Within ML-r2SCAN+rVV10, RbMgCl3 [Pm-3m] is found to have a volume of 24.5 Å³ per atom.

Within ML-r²SCAN, K3Sb7O9S3 [P6_3, hexagonal] is found to have a volume of 22.1 Å³ per atom.

Within ML-r2SCAN+rVV10, Ca6BiAsN2 [Pm, monoclinic] is found to have a volume of 23.4 Å³ per atom.

Within ML-rev-vdW-DF2, Li3SnSb3Te6Se [R3, rhombohedral] is found to have a volume of 29.2 Å³ per atom.